Machine-learning estimates, not calculations

alpha-SnO in P4/nmm, As_O substitutional defect immediately neighbouring one Sb atom in place of a host Sn atom / ML-HSE06 / binding energy (positive if they attract) (between neutral defects): 1.06 eV
beta-Ga2O3 in C2/m, Ag_Ga substitution next to B at a Ga site / ML-predicted HSE06 / E_B (neutral): 0.66 eV
HfO₂ in Pca2₁, No. 29, vanadium interstitial neighboring substitutional Si on the Hf site / ML-estimated HSE / binding energy (positive if they attract) (Si_Hf(-2) + vanadium_i(-1) → Si_Hf–vanadium_i(-3)): 1.17 eV
bixbyite yttria, Y-site Zn adjacent to vanadium in an interstitial position / ML-predicted HSE06 / binding energy (positive if they attract) (Zn_Y(-3) + vanadium_i(0) → Zn_Y–vanadium_i(-3)): 1.2 eV
monoclinic ZrO2, nearest-neighbour pair of Cr at an interstitial site and Nb at a site normally held by Zr / ML-estimated HSE06 / pair binding energy at total charge +4: -0.41 eV
zinc-blende BN, F interstitial with interstitial Be as its nearest neighbour / ML-HSE06 / binding energy (positive if they attract) (between neutral defects): 4.68 eV
HfZrO4 in Pc, Si on Zr's site next to interstitial Li, an ordered alloy / ML-predicted HSE06 / energy lowering upon pairing, Si_Zr(0) + Li_i(+1) → Si_Zr–Li_i(+1): 0.81 eV
tetragonal SrTiO3, Al on Sr's site next to Ga on Ti's site / ML-predicted HSE06 / binding energy (positive if they attract) (Al_Sr(+1) + Ga_Ti(+1) → Al_Sr–Ga_Ti(+2)): 0.24 eV
wurtzite GaN in P63mc, Hf on the Ga site paired with Sn replacing a Ga atom / ML-HSE06 / binding energy (positive if they attract) (Hf_Ga(+1) + Sn_Ga(+1) → Hf_Ga–Sn_Ga(+2)): -0.45 eV
α-quartz SiO2, Al on Si's site next to Na on Si's site / estimated HSE06 / binding energy for E_F pinned at the conduction band's bottom: -2.26 eV
zinc-blende ZnS, nearest-neighbour configuration of the Li-on-Zn substitution and Ta at a site normally held by Zn / ML-predicted HSE06 / neutral binding energy: 3.4 eV
4H-SiC in P63mc, Ag in place of one Si atom next to F replacing a C atom / estimated HSE06 / binding energy with the Fermi level at the conduction band's bottom: 3.2 eV
CuAu-I ordered InGaAs2 in P-4m2, Al_In-Ni_i pair, an ordered alloy / ML-estimated HSE06 / binding energy of the pair in charge state +1: 0.06 eV
zinc-blende GaAs, 1NN complex of Nb at a site normally held by Ga with Cu substituting for Ga / ML-estimated HSE06 / binding energy (positive if they attract) (Cu_Ga(-2) + Nb_Ga(+1) → Cu_Ga–Nb_Ga(-1)): 0.67 eV
hexagonal La2O3, complex of an As_La substitution and Cl at an O site / ML-predicted HSE06 / binding energy with the Fermi level at mid-gap: 0.98 eV
α-Al2O3, nearest-neighbor pair of Fe substituting for Al and Be substituting for Al / ML-predicted HSE06 / neutral-state association energy: 0.75 eV
c-Si, single Ag atom replacing Si and interstitial Cr on neighbouring sites / surrogate HSE06 / complex binding energy with E_F at the valence band's top: 0.87 eV
bulk 2H-MoS2, Mo vacancy and the Ag_Mo substitutional defect on neighbouring sites / ML-estimated HSE06 / binding energy of the -3 complex: 1.01 eV
bixbyite In2O3 in Ia-3, Cd on In's site next to interstitial Cl / surrogate HSE06 / binding energy of the pair in charge state +1: 0.42 eV
crystalline InGaZnO4, with Ga and Zn ordered in rows, one Fe atom in place of a host Zn atom and substitutional Sn on the Ga site side by side / surrogate HSE06 / binding energy with the Fermi level at the valence band's top: -0.36 eV
HfSiO4 in I41/amd, K_Si-N_i pair / surrogate HSE06 / binding energy associated with K_Si(-3) + N_i(0) → K_Si–N_i(-3): 0.87 eV
diamond-cubic Ge in Fd-3m, Cl interstitial adjacent to Na substituting for Ge / estimated HSE06 / binding energy (positive if they attract) (Na_Ge(-1) + Cl_i(+1) → Na_Ge–Cl_i(0)): 1.53 eV
bulk 2H-WS2, substitutional Re on the W site next to Ge on the W sublattice / ML-estimated HSE06 / pair binding energy for a Fermi level at the valence band's top: 0.17 eV
rhombohedral LaAlO3, 1NN complex of a single Na interstitial with interstitial Li / ML-predicted HSE06 / binding energy (positive if they attract) (Li_i(+1) + Na_i(+1) → Li_i–Na_i(+2)): 0.01 eV
wurtzite ZnO, Ca substituting for Zn directly beside substitutional Si on the Zn site / ML-predicted HSE06 / binding energy of the +2 complex: 0.14 eV
diamond, Fe on C's site next to Pd on C's site / ML-HSE06 / binding energy (positive if they attract) (Fe_C(+1) + Pd_C(0) → Fe_C–Pd_C(+1)): 3.27 eV
zinc-blende InP in F-43m, La on the In site paired with interstitial Na / estimated HSE06 / binding energy (positive if they attract) (Fermi level at the valence band's top): 0.08 eV
GaSb-I, complex of O replacing a Sb atom and a vacant Sb site / estimated HSE06 / binding energy (positive if they attract) (O_Sb(+1) + v_Sb(-1) → O_Sb–v_Sb(0)): 0.95 eV
fluorite CaF2, Ti occupying one Ca site paired with the Cu interstitial at nearest-neighbour distance / surrogate HSE06 / complex binding energy for total charge -2: 0.6 eV
zinc-blende SiGe in F-43m, single Se atom replacing Si in the first coordination shell of an empty Ge lattice site, an ordered alloy / ML-predicted HSE06 / binding energy of the complex formed via Se_Si(+1) + v_Ge(0) → Se_Si–v_Ge(+1): 2.01 eV